Estimates, from a fitted model

compound | ML-estimated Young's modulus [GPa]
HfCo$_{0.0388}$C$_{0.9312}$, 432
CeV$_{0.4}$P$_{0.6}$O$_4$, 135
RuS$_3$Sr, 85
Hf0.21Nb0.79O2, 224
F$\bar{4}$3m LuNi$_{0.99}$Co$_{0.01}$Sb, 151
HZr$_4$CAs$_4$, 166
CsErO$_2$, 122
AgMn$_2$P, 114
TeH3, 12.2
Nb$_{8.91}$Co$_{4.09}$, 182
P6$_3$mc C$_3$Re$_7$, 473
C2/m Er$_{0.667}$Yb$_{0.3335}$Sc$_{0.3335}$Lu$_{0.667}$Si$_2$O$_7$, 194
Ge$_2$Li$_2$S$_5$, 43.2
Bi$_2$Te$_{2.36}$S$_{0.64}$, 48.5
Ba0.42Ni4Sb5.29Sn6.71, 113
Ag$_3$Ba$_3$Ga$_6$Pb, 71
C$_3$Hf$_4$Si, 333
NbO$_{14}$P$_4$Y, 82
Cr2SnC, 164
Fm$\bar{3}$m Ti$_{0.54}$V$_{0.46}$C, 480
Ti6V4C7As3, 323
Ga$_4$MgTa$_6$, 226
Cs$_3$O$_4$, 20.2
LaSb$_{12}$Zr$_4$, 115